Machine-learning estimates (not simulated directly):

Compound & Symmetry & System & Theory & Remark & (0/-) thermodynamic transition level above the valence band edge [eV] \\
\hline
SrGa$_2$Ge$_2$O$_8$ & P2$_1$/c & Al$_\text{Ge}$ center & ML-HSE06 & further charges may be stable & 1.38 \\
HgCdTe$_2$ & P3m1 & Li$_\text{Hg}$ center & ML-HSE06 & further charges may be stable & 0.04 \\
SrSiAs$_2$ & I$\bar{4}$2d & Si$_\text{As}$ center & ML-DD-RSH-CAM & further charges may be stable & 0.48 \\
SrH$_2$P$_2$O$_7$ & C2/c & O$_\text{i}$ center & ML-DD-RSH-CAM & further charges may be stable & 5.22 \\